These calculated values have been blurred a little, so none is exact.

For Pt with Nb in solid solution (400 K), approximate r2SCAN gives the free energy of segregation to grain boundaries as about 0.06 eV.
Question: For Mo with Co in solid solution (700 K), what is the free energy of segregation to grain boundaries in approximate r2SCAN? Answer: -0.93 eV.
What does approximate r2SCAN give for the free energy of segregation to grain boundaries of O in Al at 850 K? about -0.28 eV.
The free energy of segregation to grain boundaries that approximate r2SCAN assigns to Pd with Sr in solid solution (400 K) is -1.12 eV.
At the approximate r2SCAN level, the free energy of segregation to grain boundaries for Pd with Cu in solid solution (750 K) is -0.31 eV.
For reference, the approximate r2SCAN free energy of segregation to grain boundaries for Ni-doped hcp-Co at 700 K is 0.01 eV.
System: Cu with Os in solid solution (550 K); functional: approximate r2SCAN; free energy of segregation to grain boundaries: 0.2 eV.
Within the approximate r2SCAN approximation, the free energy of segregation to grain boundaries for Ru with Pb in solid solution (400 K) takes the value about -1.2 eV.
Estimated free energy of segregation to grain boundaries for Ru in Cu at 600 K (approximate r2SCAN): -0.3 eV.
Here the free energy of segregation to grain boundaries for Cu with Mg in solid solution (400 K) is given by approximate r2SCAN as -0.4 eV.
At the approximate r2SCAN level, the free energy of segregation to grain boundaries for Ni with N in solid solution (650 K) is about -0.8 eV.
Next is Ru with Ge in solid solution (800 K), where approximate r2SCAN puts the free energy of segregation to grain boundaries at -0.6 eV.
For reference, the approximate r2SCAN free energy of segregation to grain boundaries for Al with Ge in solid solution (850 K) is about -0.4 eV.
Question: For Ag with Bi in solid solution (500 K), what is the free energy of segregation to grain boundaries in approximate r2SCAN? Answer: about -0.23 eV.
Based on approximate r2SCAN, the free energy of segregation to grain boundaries for Ir with Au in solid solution (800 K) is estimated at -0.72 eV.
The value we adopt for the approximate r2SCAN free energy of segregation to grain boundaries of Zr in Ru at 850 K is -0.22 eV.
Note that the approximate r2SCAN free energy of segregation to grain boundaries for Co with C in solid solution (750 K) is -0.97 eV.
